These calculated values have been blurred a little, so none is exact.

With exchange and correlation described by approximate PBE0, the pair binding energy (positive if bound) for (Hf_Si-Hf_Si)′′ formed from Hf_Si′ + Hf_Si′ for hafnium at the silicon position adjacent to hafnium at the silicon position in β-trisilicon tetranitride is about 0.79 eV.
In the approximate HSE description of substitutional nitrogen adjacent to substitutional zinc in elemental silicon-I, the pair binding energy (positive if bound) for (N_Si-Zn_Si)^{×} formed from N_Si^{•} + Zn_Si′ is about 1.64 eV.
The approximate HSE data give the pair binding energy (positive if bound) for n-type limit, E_F = E_c for C on Si's site next to Cl on C's site in 4H-SiC (P63mc) (remark: C_Si–Cl_C(-1) can rearrange into a lower defect; C_Si–Cl_C can rearrange into a lower defect) as 2.17 eV.
When aluminum at the zinc position adjacent to fluorine at the oxygen position in B4 zinc monoxide is treated with approximate HSE, the pair binding energy (positive if bound) for E_F = E_v + E_g/2 is -0.66 eV.
The approximate r²SCAN result for the pair binding energy (positive if bound) for (Al_Ga-O_i)^{×} formed from Al_Ga^{×} + O_i^{×} of aluminum at the gallium position adjacent to an oxygen interstitial in InGaZnO4 (indium gallium zinc oxide) (P2/m, long-range-ordered alloy) is about 0.1 eV.
Approximate r²SCAN predicts the pair binding energy (positive if bound) for (Mo_W-P_Se)^{×} formed from Mo_W^{×} + P_Se^{×} for Mo on W's site next to P on Se's site in 2H-WSe2 (P63/mmc) to be about 0.0 eV.
For the pair binding energy (positive if bound) for (Va_Hf-H_i)^{•} formed from Va_Hf^{×} + H_i^{•} of a vacant hafnium site adjacent to an interstitial hydrogen atom in polar orthorhombic hafnium(IV) oxide (Pca21) (remark: the host may rearrange around v_Hf–H_i(+1); v_Hf(0) can rearrange into a lower defect; the host may rearrange around v_Hf(0); v_Hf can rearrange into a lower defect), approximate HSE yields about 1.87 eV.
With the approximate HSE functional, the pair binding energy (positive if bound) for p-type limit, E_F = E_v for Mg on Al's site next to a vacancy of Al in wurtzite AlN (P63mc) (remark: Mg_Al–v_Al(+2) can rearrange into a lower defect; the host may rearrange around Mg_Al–v_Al(+2); Mg_Al–v_Al can rearrange into a lower defect; v_Al can rearrange into a lower defect) works out to 0.0 eV.
For Bi on Ge's site next to P on Ge's site in diamond-cubic Ge (Fd-3m), the pair binding energy (positive if bound) for (Bi_Ge-P_Ge)^{••} formed from Bi_Ge^{•} + P_Ge^{•} expected from approximate HSE is -0.27 eV.
The approximate PBE0 functional places the pair binding energy (positive if bound) for (Ca_Ga-Sn_Ga)^{×} formed from Ca_Ga′ + Sn_Ga^{•} for calcium at the gallium position adjacent to tin at the gallium position in monoclinic gallium sesquioxide at 0.6 eV.
As for a vacant oxygen site adjacent to an interstitial hydrogen atom in ZrSiO4 (zirconium(IV) silicate) (I41/amd) (remark: the atom fills the vacancy), the pair binding energy (positive if bound) for E_F = E_v + E_g/2 with approximate HSE comes out at about 1.63 eV.
For reference, the approximate PBE0 pair binding energy (positive if bound) for (Li_Ga-Li_Ga)^{×} formed from Li_Ga^{×} + Li_Ga^{×} for lithium at the gallium position adjacent to lithium at the gallium position in monoclinic gallium sesquioxide is about 2.0 eV.
When carbon at the oxygen position adjacent to silicon at the hafnium position in HfZrO4 (hafnium zirconate) (Pc, long-range-ordered alloy) is treated with approximate PBE0, the pair binding energy (positive if bound) for (C_O-Si_Hf)′′ formed from C_O′′ + Si_Hf^{×} is about 1.07 eV.
Evaluating the pair binding energy (positive if bound) for (Mg_B-Si_B)^{×} formed from Mg_B′ + Si_B^{•} for magnesium at the boron position adjacent to silicon at the boron position in BN (boron nitride) (F-43m) with approximate PBE0 gives 0.60 eV.
For a vacancy of B next to interstitial H in cubic BAs (F-43m), the pair binding energy (positive if bound) for (Va_B-H_i)′′ formed from Va_B′ + H_i′ expected from approximate r²SCAN is about 2.8 eV.
Evaluating the pair binding energy (positive if bound) for (Sn_Ga-Zn_Ga)^{×} formed from Sn_Ga^{•} + Zn_Ga′ for tin at the gallium position adjacent to a zinc-on-gallium antisite defect in InGaZnO4 (indium gallium zinc oxide) (P2/m, long-range-ordered alloy) with approximate r²SCAN gives 0.51 eV.
